junction between Ba0.5Pb0.5HfO3 and NaSbO3 on SrHf0.5Ge0.5O3(001) by an ML model of a dielectric-dependent hybrid+SOC (remark: this method failed a lab check) → VBM of Ba0.5Pb0.5HfO3 relative to NaSbO3 1.3 eV
junction between NaSbO3 and LaAl0.25In0.75O3 on Ba0.5Pb0.5Zr0.5Ge0.5O3(001) by an ML model of a dielectric-dependent hybrid+SOC (remark: this method failed a lab check) → VBM of NaSbO3 relative to LaAl0.25In0.75O3 -0.7 eV